Calculated results with some random noise added

Calculations on Al on Si's site next to Ga on Si's site in α-quartz SiO2 in P3221 with approximate HSE yield an association energy (positive if bound) for neutral defects of 0.18 eV.
With approximate HSE, we obtain for interstitial vanadium (V, which isn't a vacancy) in diamond cubic Si in Fd-3m a donor level (+/0) above Ev of 1.06 eV.
Calculations on a gallium–oxygen defect pair (Ga_Al–O_i) in corundum (alumina) with approximate HSE (remark: some electrons of Ga_Al–O_i(-4) may be the host's own; Ga_Al–O_i(-4) may not be converged) yield a transition level (2-/4-) below Ec of 0.3 eV.
With approximate HSE, we obtain for a lanthanum–lithium defect pair (La_Hf–Li_i) in baddeleyite-type hafnium oxide (remark: some electrons of La_Hf–Li_i(-2) may be the host's own; some electrons of Li_i(-1) may be the host's own) an association energy (positive if bound) for (La_Hf–Li_i)^{2-} from La_Hf^{-} + Li_i^{-} of -0.07 eV.
With approximate HSE, we obtain for Ta on Hf's site in HfZrO4 in Pc (an ordered alloy) (remark: some electrons of Ta_Hf(-3) may be the host's own; some electrons of Ta_Hf(-4) may be the host's own) a transition level (3-/4-) above Ev of 5.27 eV.
Calculations on a germanium–nitrogen defect pair (GeY–NO) in cubic yttrium oxide with approximate HSE yield an association energy (positive if bound) for (Ge_Y–N_O)^{4+} from Ge_Y^{+} + N_O^{3+} of 1.37 eV.
Calculations on calcium diffusing interstitially in boron nitride in F-43m (zinc-blende, q=+2) with approximate r²SCAN (remark: In r2SCAN a form with the displaced host atom further from the guest, or the host further rearranged, lies up to 0.3 eV below the lowest compact form) yield a 3D migration barrier of 2.09 eV.
Calculations on Mg on C's site next to Si on C's site in C in Fd-3m with approximate HSE yield a double acceptor level (-/2-) above Ev of 4.83 eV.
Calculations on a calcium–vacancy defect pair (CaGa–VGa) in monoclinic gallium oxide with approximate HSE (remark: Ca_Ga–v_Ga(+3) can rearrange into a lower defect; the host may rearrange around Ca_Ga–v_Ga(+3); Ca_Ga–v_Ga(0) can rearrange into a lower defect; Ca_Ga–v_Ga can rearrange into a lower defect) yield a transition level (3+/0) below Ec of 3.53 eV.
Calculations on Cl on C's site next to vanadium (V, which isn't a vacancy) on Si's site in 4H-SiC in P63mc with approximate HSE yield a triple donor level (3+/2+) above Ev of 0.74 eV.
With approximate r²SCAN, we obtain for migration of the P_Ge–v_Ge pair in germanium (q=-2, unpaired electrons: 1) (remark: At the lowest form or the saddle a carrier is only weakly bound, and spreads over much of the supercell) a 3D migration barrier of 1.2 eV.
With approximate r²SCAN, we obtain for Al migration by the vacancy mechanism in BAs in F-43m (zinc-blende, on B's site, paired with a vacancy of B, charge -3) (remark: The r2SCAN search in 216 sites also met a path whose top is at only about 3.4 eV) a 3D migration barrier of 3.62 eV.